Rough figures, taken from calculations and perturbed at random

Al₂O₃ [C2/m], interstitial gallium diffusion, θ-phase, q = +1; approximate r2SCAN; migration energy barrier along the [0 1 0] direction 0.37 eV
TiO₂ [P4₂/mnm], interstitial copper diffusion, rutile, q = +2, unpaired electrons: 1; approximate r2SCAN; migration energy barrier along the [0 0 1] direction 0.07 eV
ZnSe [F4̄3m], interstitial hydrogen diffusion, zinc-blende, q = -1; approximate HSE06; E_mig for 3D diffusion 1.48 eV
BAs [F4̄3m], interstitial lithium diffusion, zinc-blende, q = +1; approximate r2SCAN; E_mig for 3D diffusion 1.46 eV
ZrN [Fm3̄m], zirconium-vacancy-assisted migration of zirconium-site indium, rock-salt; approximate r2SCAN; E_mig for 3D diffusion 4.49 eV
La₂O₃ [P3̄m1], interstitial copper diffusion, hexagonal, q = +1; approximate HSE06; (0 0 1) in-plane migration barrier 0.22 eV
WSe2 [P63/mmc], Si migration by the interstitial mechanism, bulk 2H, charge 0; approximate r2SCAN; (0 0 1) in-plane migration barrier 0.82 eV
YOF [R3̄m], interstitial sodium diffusion, rhombohedral, q = +1; approximate r2SCAN; (0 0 1) in-plane migration barrier 3.49 eV
Cu₂O [Pn3̄m], interstitial nickel diffusion, cuprite, q = +1, unpaired electrons: 1; approximate HSE06; E_mig for 3D diffusion 0.09 eV
CaF2 [Fm-3m], Sc migration by the vacancy mechanism, fluorite-type, on Ca's site, paired with a vacancy of Ca, charge -1; approximate r2SCAN; E_mig for 3D diffusion 1.97 eV
Ga₂O₃ [C2/m], interstitial indium diffusion, β-phase, q = +3; approximate HSE06 (remark: In r2SCAN a form with the displaced host atom further from the guest, or the host further rearranged, lies up to 0.2 eV below the lowest compact form); migration energy barrier along the [0 1 0] direction 0.88 eV
AlAs [F-43m], Mg migration by the interstitial mechanism, zinc-blende, charge +2; approximate r2SCAN; E_mig for 3D diffusion 0.62 eV